Surrogate-model predictions

Formula & Method & Remark & Work per unit area to separate the interface into two free surfaces [J/m^2] \\
\hline
P63/mmc WSe2(0001) on P42/mnm SnO2(101) & surrogate r²SCAN+rVV10 & - & 0.45 \\
hexagonal tungsten carbide (10$\bar{1}$0)/rhombohedral nickel(II) sulfide (02$\bar{2}$1) junction & surrogate r²SCAN+rVV10 & - & 2.14 \\
hexagonal AuSn(0001)/hexagonal palladium monotelluride (10$\bar{1}$0) junction & surrogate r²SCAN+rVV10 & - & 1.2 \\
α-Pa(101)/cubic sodium bromide (100) junction & surrogate r²SCAN+rVV10 & this method failed a lab check: work of separation & 0.66 \\
I4/mmm CaO2(001) on P21/m PbTi3O7(001) & surrogate r²SCAN+rVV10 & - & 0.91 \\
tetragonal SrTiN$_2$(001)/orthorhombic arsenic pentoxide (100) junction & surrogate r²SCAN+rVV10 & - & 2.14 \\
trigonal AgScSe$_2$(0001)/cubic cesium tellurium bromide (111) junction & surrogate r²SCAN+rVV10 & - & 0.62 \\
C15 HfMo$_2$(111)/hexagonal SrPd$_5$(11$\bar{2}$1) junction & surrogate r²SCAN+rVV10 & - & 4.59 \\
Fm-3m ThGe(100) on I4/mcm Zr2Ni(101) & surrogate r²SCAN+rVV10 & - & 2.41 \\
cubic ZrRu(110)/MAX-phase V$_2$GaC(0001) junction & surrogate r²SCAN+rVV10 & - & 4.54 \\
titanium disilicide (010) (Cmcm)/hexagonal Nb$_3$Se$_4$(11$\bar{2}$0) junction & surrogate r²SCAN+rVV10 & - & 1.96 \\
cubic cadmium sulfide (110)/hexagonal potassium phosphide (10$\bar{1}$0) junction & surrogate r²SCAN+rVV10 & - & 0.64 \\
CaCu5-type YCo$_5$(11$\bar{2}$1)/β′-NbRu(101) junction & surrogate r²SCAN+rVV10 & - & 4.38 \\
CsCl-type TbZn(111)/α-Cr$_2$O$_3$(0001) junction & surrogate r²SCAN+rVV10 & this method failed a lab check: work of separation & 3.78 \\
P4/mmm TiAl(001) on P4/nmm LaCuOSe(102) & surrogate r²SCAN+rVV10 & this method failed a lab check: work of separation & 2.44 \\
hexagonal Sc$_5$Ge$_3$(0001)/hexagonal zinc(0001) junction & surrogate r²SCAN+rVV10 & - & 2.22 \\